To the reader: each result here is what a machine-learned model estimates the named functional would give, not a calculation or measurement. Some random noise has been added.

We report the ML-predicted HSE06 binding energy (energy released on pairing) for neutral pair from neutral constituents for interstitial B next to interstitial N in zinc-blende SiGe (F-43m, an ordered alloy) as 3.0 eV.
The short answer is that the ML-predicted HSE06 association energy for neutral defects (isolated defects minus complex) for Mo on Ge's site next to interstitial F in diamond-cubic Ge (Fd-3m) is 1.6 eV.
For the MgAl2V complex in silicon (remark: all defects neutral), we find the ML-predicted HSE06 total binding energy to be 4.3 eV.
Turning to the defect in diamond cubic Si (Fd$\bar{3}$m, #227) made by adding interstitial Ti to a complex of one vacancy and one Be on adjoining lattice sites, the ML-predicted HSE06 interstitial trapping energy (energy before capture minus energy after, neutral charge states throughout) amounts to about 3.07 eV.
For a pair made of a S interstitial defect and Ba at a substitutional site in diamond cubic silicon (Fd$\bar{3}$m), the ML-predicted HSE06 binding energy (positive if they attract) (between neutral defects) is 2.3 eV.
Q: What is the ML-predicted HSE06 total binding energy for a dopant-vacancy complex of composition Ge4V in silicon-I (remark: all defects neutral)? A: 1.98 eV.
The total neutral-cluster binding energy for a cluster of three Te and one Be substituted next to a vacancy in germanium, according to ML-predicted HSE06, is 7.9 eV.
Estimated association energy (neutral pair from neutral constituents, > 0 is attractive) for a nearest-neighbor Li_Si–F_Si pair in zinc-blende Si0.5Ge0.5 (an ordered alloy) (ML-predicted HSE06): 1.43 eV.
For the Au_Ge–Y_Ge center in Ge (germanium), ML-predicted HSE06 gives the binding energy Eb (positive = bound) for neutral defects as about 1.4 eV.
At the ML-predicted HSE06 level, the binding energy (positive if they attract) (between neutral defects) for a defect pair of Na in an interstitial position and a Bi substitutional on Ge in zinc-blende GeSi (modeled as an ordered alloy) is 0.30 eV.
The interstitial-to-cluster binding energy for a vacant site bordered by two Sb in substitutional positions in diamond-cubic germanium with Fe at an interstitial site attached (remark: all defects neutral), according to ML-predicted HSE06, is about 3.0 eV.
Q: What is the ML-predicted HSE06 binding energy of the complex (positive if bound) for neutral pair from neutral constituents for the (H_i + Mn_Ge) complex in zincblende Si0.5Ge0.5 (an ordered alloy)? A: 2.2 eV.
The pairing energy (neutral pair from neutral constituents, > 0 is attractive) that ML-predicted HSE06 assigns to the Sc interstitial paired with Sr incorporated on the Ge sublattice in zinc-blende Si0.5Ge0.5 (an ordered alloy) is 3.10 eV.
For a defect pair of a H substitutional and a C substitutional (HGe–CGe) in Ge, the E$_{b}$ (neutral pair from neutral constituents, energy released on pairing) at the ML-predicted HSE06 level of theory is 0.5 eV.
When Y on Ge's site next to interstitial Au in diamond-cubic Ge (Fd-3m) is treated with ML-predicted HSE06, the E_b (neutral pair from neutral constituents, isolated defects minus complex) is 2.7 eV.
